# Neural-network predictions (not simulated directly)

[ML-DFT (r2SCAN)] Ta2Ge (space group Pnma), (010) facet: vacuum work function = 4.5 eV
[ML-r2SCAN+rVV10] PbGaO3Cl (space group Pnma), (100) facet: ionization potential (IP) = 7.9 eV